Surrogate-model predictions for materials that may not exist (not first-principles results)

NiMn deposited on amorphous Al2O3
functional: ML-r²SCAN
remark: a learned potential made the glass
rigid work of separation: 1.52 J/m2

crystalline Ti3RhN4 deposited on amorphous HfO2, with 7 O/nm² at the interface
functional: ML-r²SCAN
remark: a learned potential made the glass
rigid work of separation: 4.24 J/m2